Surrogate-model predictions for possibly hypothetical materials

Calculations on Cd2Bi2ClO4F in I4mm with ML-r2SCAN+rVV10 yield a m_h of 1.44 m_e.
With ML-r2SCAN+rVV10, we obtain for Cs2CaMgIn4Cl10 in Cc a m_h of 3.21 m_e.
With ML-DFT (r2SCAN), we obtain for CuBaAsS3 in Pbam a m_h of 2.02 m_e.
Calculations on CsNa(NO3)2 in C2/m with ML-DFT (r2SCAN) yield a m_h of 12.8 m_e.
Calculations on SnZnLi2Se3S in Cm with ML-HSE06 + spin-orbit coupling yield a m_h of 0.77 m_e.
Calculations on AlGaGeO5 in I-4 with ML-DFT (r2SCAN) yield a m_h of 4.3 m_e.
Calculations on Sc3GdNa6Rb2S12 in P42nm with ML-DFT (r2SCAN) yield a m_h of 1.31 m_e.
With ML-r2SCAN+U, we obtain for CoLa3O6 in Cmc21 a m_h of 10.4 m_e.